Estimated by a model fitted to DFT

Compound, Method, Remark, W_sep [J m-2]
hexagonal Nb₃Se₄(101̄0) on a rhombohedral Ni₃Se₂(011̄2) substrate, ML-estimated r2SCAN+rVV10, -, 0.99
cubic Nb₃Pt(110) on a monoclinic InTaO₄(110) substrate, ML-estimated r2SCAN+rVV10, this method failed a lab check: work of separation, 3.2
rhombohedral Ni₃S₂(011̄2) on a hexagonal Sc₅Si₃(101̄0) substrate, ML-estimated r2SCAN+rVV10, -, 3.69
Pm-3n Mo3Ga(100) on P42/mnm NiF2(100), ML-estimated r2SCAN+rVV10, this method failed a lab check: work of separation, 1.04
cubic CoSi₂(110) on a bcc Mo(100) substrate, ML-estimated r2SCAN+rVV10, -, 4.57
C2/c Nb2O5(111) on Pnma Ca2Si(011), ML-estimated r2SCAN+rVV10, -, 1.79
fcc Au(111) on a β′-NbRu(110) substrate, ML-estimated r2SCAN+rVV10, -, 3.44
cubic LiZn(100) on a cubic NaF(100) substrate, ML-estimated r2SCAN+rVV10, this method failed a lab check: work of separation, 0.44
hexagonal YGa₂(112̄0) on an orthorhombic Nb₃B₄(101) substrate, ML-estimated r2SCAN+rVV10, -, 3.51
fcc Cu(100) on an orthorhombic Bi₂SiO₅(100) substrate, ML-estimated r2SCAN+rVV10, this method failed a lab check: work of separation, 1.33
monoclinic Ni₅Ge₃(100) on a cubic V₃Sn(111) substrate, ML-estimated r2SCAN+rVV10, -, 4.39
B2 TbMg(100) on a cubic YH₂(111) substrate, ML-estimated r2SCAN+rVV10, -, 1.69